Estimates for ideal, clean interfaces

Crystal  Functional  Remark  Work of separation W<sub>sep</sub> [J m⁻²]
Fm-3m LaH2(111) on P-3m1 Ba5Ta4O15(0001)  estimated r2SCAN+rVV10  this method failed a lab check: work of separation  0.67
fcc rhodium(100) grown on orthorhombic nickel monosilicide (011)  estimated r2SCAN+rVV10  -  4.58
orthorhombic ditungsten carbide (101) grown on tetragonal tungsten disilicide (101)  estimated r2SCAN+rVV10  -  3.93
Fd-3m MgCu2(111) on Pmc21 AlGaN2(100) [wurtzite (11-20)]  estimated r2SCAN+rVV10  this method failed a lab check: work of separation  1.82
cubic vanadium nitride (100) grown on tetragonal AlGaAs<sub>2</sub>(001) [zincblende (100)]  estimated r2SCAN+rVV10  this method failed a lab check: work of separation  1.13
Im-3m Mo(100) on Fm-3m Co(100)  estimated r2SCAN+rVV10  -  4.4
monoclinic Pd<sub>7</sub>Se<sub>2</sub>(001) grown on cubic iridium(100)  estimated r2SCAN+rVV10  -  3.59
bcc molybdenum(100) grown on cubic ytterbium(100)  estimated r2SCAN+rVV10  -  2.35
R-3m PtCoO2(01-12) on Pm-3m TiRu(110)  estimated r2SCAN+rVV10  -  3.87
zinc-blende zinc telluride (110) grown on pyrochlore gadolinium stannate (110)  estimated r2SCAN+rVV10  -  0.39
Cmcm Pd3S(001) on Cmcm LaRh(001)  estimated r2SCAN+rVV10  -  3.08
tetragonal pentavanadium trisilicide (100) grown on cubic zirconium nitride (100)  estimated r2SCAN+rVV10  -  4.74
trigonal Cs<sub>2</sub>PtC<sub>2</sub>(10-10) grown on cubic zinc gallate (111)  estimated r2SCAN+rVV10  -  1.67
stannite Cu<sub>2</sub>CdGeTe<sub>4</sub>(001) grown on tetragonal zinc gallium telluride (001)  estimated r2SCAN+rVV10  -  0.71
orthorhombic Rb<sub>2</sub>Se<sub>3</sub>(010) grown on orthorhombic silicon disulfide (010)  estimated r2SCAN+rVV10  -  0.23
Fm-3m AgCl(100) on Fm-3m LuN(100)  estimated r2SCAN+rVV10  -  0.89
fcc copper(100) grown on tetragonal bismuth oxyiodide (001)  estimated r2SCAN+rVV10  this method failed a lab check: work of separation  0.6
Pnma ZrGe(001) on P4/nmm LaOF(101)  estimated r2SCAN+rVV10  this method failed a lab check: work of separation  1.62
hexagonal sodium phosphide (10-10) grown on palmierite-type strontium orthovanadate (0001)  estimated r2SCAN+rVV10  -  0.71
cubic Li<sub>2</sub>AgSb(110) grown on cubic potassium bromide (110)  estimated r2SCAN+rVV10  -  0.61
orthorhombic Cu<sub>3</sub>Sn(001) grown on body-centered tetragonal indium(110)  estimated r2SCAN+rVV10  -  1.32
cubic LuMg(100) grown on cubic TiRu(111)  estimated r2SCAN+rVV10  -  4.44
tetragonal PZT 50/50 (110) [perovskite (100)] grown on orthorhombic cesium lead bromide (010)  estimated r2SCAN+rVV10  -  0.94
orthorhombic Ba<sub>2</sub>ZnAs<sub>2</sub>(010) grown on tetragonal tin dioxide (110)  estimated r2SCAN+rVV10  -  1.32
orthorhombic perovskite-type yttrium orthoaluminate (010)/magnesium(0001) interface  estimated r2SCAN+rVV10  this method failed a lab check: a work of adhesion's change between two substrates  1.99
cubic cadmium telluride (110) grown on hexagonal lithium peroxide (10-12)  estimated r2SCAN+rVV10  -  0.79
C15 HfMo<sub>2</sub>(100) grown on hexagonal niobium nitride (10-11)  estimated r2SCAN+rVV10  -  4.34
cubic LaMg<sub>2</sub>(100) grown on β′-NbRu(101)  estimated r2SCAN+rVV10  -  2.83
orthorhombic hafnium pentatelluride (010) grown on hexagonal lead iodide (0001)  estimated r2SCAN+rVV10  this method failed a lab check: work of separation  0.18
cubic tantalum nitride (100) grown on tetragonal Ba<sub>2</sub>Nb<sub>5</sub>O<sub>9</sub>(001)  estimated r2SCAN+rVV10  -  1.39
B2 TiRe(111) grown on tetragonal trinickel phosphide (110)  estimated r2SCAN+rVV10  -  4.53
hexagonal cadmium(0001) grown on cubic SnF<sub>3</sub>(111)  estimated r2SCAN+rVV10  this method failed a lab check: work of separation  0.39